Estimates, from a fitted model

Table. ML-estimated static dielectric constant ε_s.
Ca4YFe3Ru2O14 | 24.4
Y3SbO3 | 21.1
BaNd2O3.68N0.32 | 24.1
MgZrAs2O8 [P2/c, monoclinic] | 10.8
Ba3Ti2MoO9 | 59
Hf0.5Ti0.5PbO3 | 383
CaCu2Rh4O9 | 13.9
Ba10Sr5LaNb3O24 | 23.0
MgHfTa2O8 | 22.0
SmTaSiO6 | 24.3
YZrTaO6 | 24.3
Sc2(HAsO3)3 [P63/m, hexagonal] | 7.8
AgBMoWO8 | 13.3
Sr3NdNb3O12 | 35.0
Sr5HfZn2Ge4O17 | 10.5
Ba4YBi3O10 | 31.4
YbTc3O12 | 8.4
Sm2PdPbO5 | 28.7
CrGa3O6 | 11.6
Zn2SnC10Cl2O10 | 4.35
Al0.98B0.02N | 9.2
BiPb6NO10 | 26.8
LiW2PO9 | 14.5
K6O(IrO4)2 | 9.2
K2Cd3Te3PdS2 | 11.5
NaEuF4 | 7.3
RbBC | 11.0